Compound & Symmetry & Functional & Electron-phonon resistivity at 300 K [μΩ-cm] \\
\hline
InFeNi$_2$Ge$_2$ & Fm-3m, No. 225 & ML-r2SCAN & 30 \\
Ta4N & R-3m & ML-r2SCAN & 24 \\
Ba$_2$Nb$_5$O$_9$ & P4/mmm, No. 123 & ML-r2SCAN & 23 \\
VOs$_3$BeH$_7$ & P6$_3$mc, No. 186 & ML-r2SCAN & 29 \\
Nb$_4$GaC$_3$ & P6$_3$/mmc, No. 194 & ML-r2SCAN & 37 \\
Mg2Pd3As & R-3m & ML-r2SCAN & 23 \\
TaNb2C2HS & P2/m & ML-PBEsol & 30 \\
Dy$_3$ScIn$_7$Ga$_3$ & Pma2, No. 28 & ML-r2SCAN & 24 \\